Estimates for ideal, clean interfaces

hexagonal ZrTe(112̄0) grown on cubic K₂PdCl₆(111)
functional: ML-r2SCAN+rVV10
remark: this method failed a lab check: work of separation
work of separation: 1.8 J/m²

P6/mmm LaGa2(0001) on F-43m GaP(110)
functional: ML-r2SCAN+rVV10
remark: this method failed a lab check: work of separation
work of separation: 1.9 J/m²